Surrogate-model predictions

Task: estimate the ML-estimated r²SCAN+rVV10 result for c-BN(110) covered by rock-salt InTe(100) (remark: this method failed a lab check: work of separation).
Answer: work of separation W_sep 0.29 J m⁻²

Q: What does ML-estimated r²SCAN+rVV10 give for zircon-type CaCrO4(100) covered by hexagonal BN(0001)?
A: The work of separation W_sep is 0.3 J m⁻².

Q: What does ML-estimated r²SCAN+rVV10 give for I4/mmm In(101) on R-3m RbSmS2(11-20) (remark: this method failed a lab check: work of separation)?
A: The work of separation W_sep is 0.67 J m⁻².

Task: estimate the ML-estimated r²SCAN+rVV10 result for half-Heusler VFeSb(110) covered by cubic NaCl(100).
Answer: work of separation W_sep 0.42 J m⁻²